Estimated by a model fitted to DFT

Within ML-predicted hybrid DFT (HSE06), the complex formed by cobalt on the carbon site and an interstitial oxygen atom in 4H-silicon carbide in #186 (remark: shallow levels aren't counted) is found to have a (−1/−3) level relative to the valence band maximum of 2.95 eV. The complex formed by barium on the zirconium site and an interstitial fluorine atom in monoclinic zirconia was studied in ML-estimated hybrid DFT (HSE06), where its association energy for Fermi level at the host's own trapped hole's level (isolated defects minus complex) equals 0.5 eV.